magnesium fluoride (MgF₂) (P4₂/mnm, tetragonal) by ML-HSE06 → high-frequency relative permittivity 1.9
diantimony tetroxide (SbO₂) (P2₁/c, monoclinic) by ML-r²SCAN and r²SCAN+rVV10 → high-frequency relative permittivity 5.0
strontium zinc oxide (SrZnO₂) (P3₁21, trigonal) by ML-r2SCAN → optical dielectric constant calculated with r2SCAN 3.6
Cu3 Tb7 Te12 (P1, triclinic) by ML-r2SCAN → optical dielectric constant calculated with r2SCAN 10
Mg6 N2 P1 Sb1 (P4/mmm, tetragonal) by ML-r2SCAN → high-frequency relative permittivity 9
Bi1 K5 O5 (I4, tetragonal) by ML-r2SCAN → high-frequency relative permittivity 3.1
Ca2Hf7O16 (R-3) by ML-r²SCAN and HSE06 → high-frequency relative permittivity 4.0
Y2CuHfO6 (P2/c) by ML-HSE06 → high-frequency relative permittivity 4.2
Hf1 O8 Te1 Y2 (I4̄, tetragonal) by ML-HSE06 → high-frequency relative permittivity 3.9
Ba4TiIrO8 (Cmmm) by ML-HSE06 → high-frequency relative permittivity 4.7
C2 Ca1 O6 Rb2 (Pc, monoclinic) by ML-HSE06 → high-frequency relative permittivity 2.4
AgScSe2 (P-3m1) by ML-r²SCAN and r²SCAN+rVV10 → high-frequency relative permittivity 10
Ge2 Mo2 O12 Pd1 (P6̄2c, hexagonal) by ML-r2SCAN → high-frequency relative permittivity 4.2
B1 O12 Tl2 V3 (P1̄, triclinic) by ML-HSE06 → high-frequency relative permittivity 4.3
Ba3MgMn8Bi8O32 (R-3) by ML-HSE06 → high-frequency relative permittivity 6.4
Ba3 O9 Sc4 (R3, rhombohedral) by ML-r2SCAN → optical dielectric constant calculated with r2SCAN 4.3
Ba1 Ca4 Ge9 O31 Si4 (P1̄, triclinic) by ML-r2SCAN → high-frequency relative permittivity 3.0
Ag2 Cl6 Zr1 (P4₂/mnm, tetragonal) by ML-r2SCAN → optical dielectric constant calculated with r2SCAN 3.9
Hg1 Mg1 S1 Se1 (I2₁2₁2₁, orthorhombic) by ML-r2SCAN → optical dielectric constant calculated with r2SCAN 6.2
O7 Sr1 Ta2 Tl2 (I4/mmm, tetragonal) by ML-r2SCAN → high-frequency relative permittivity 5.0
LaAg(CO3)2 (C2/c) by ML-HSE06 → high-frequency relative permittivity 3.0
Gd4Si2O7Se3 (Pmn21) by ML-r2SCAN → high-frequency relative permittivity 5.2
ordered Cd₀.₁₂₅Zn₀.₈₇₅P₂ (C2, monoclinic) by ML-r²SCAN and r²SCAN+rVV10 → high-frequency relative permittivity 9
Cr1 Cu1 La1 O6 (P3̄1c, trigonal) by ML-r²SCAN and HSE06 → high-frequency relative permittivity 6.9
Ni1 S4 Zn3 (I4̄2m, tetragonal) by ML-r2SCAN → high-frequency relative permittivity 7.0
Br1 Se1 Y1 (P2₁/c, monoclinic) by ML-HSE06 → high-frequency relative permittivity 4.7
MgBi2Nb2O9 (Cmc21) by ML-HSE06 → high-frequency relative permittivity 5.0
Zn4GeSe6 (Cm) by ML-r2SCAN → optical dielectric constant calculated with r2SCAN 6.9
Cu2 Ga1 La1 O7 Sr2 (Ima2, orthorhombic) by ML-HSE06 → high-frequency relative permittivity 4.3
Be3 Mg2 Rb2 S7 Tl2 (P1̄, triclinic) by ML-HSE06 → high-frequency relative permittivity 4.4
Pb1 S3 V1 (P4mm, tetragonal) by ML-HSE06, on the structure from r²SCAN+U → ion-clamped dielectric constant from the HSE06 hybrid functional 9
In1 O39 Tl15 Y10 (P1̄, triclinic) by ML-r2SCAN → high-frequency relative permittivity 5.4